Machine-learning estimates, not calculations

When CdAs2O6 (10-10) covered by cubic HfO2 (110) is calculated with surrogate r²SCAN+rVV10, the work of separation is 1.82 J/m2.

When TiSe (10-10) covered by HfSiS (001) is calculated with surrogate r²SCAN+rVV10, the work of separation is 0.84 J/m2.

When Ru5Si3 (100) covered by Pd (100) is calculated with surrogate r²SCAN+rVV10, the work of separation is 4.12 J/m2.

When Co2FeAl (110) covered by A15 W (110) is calculated with surrogate r²SCAN+rVV10, the work of separation is 4.65 J/m2.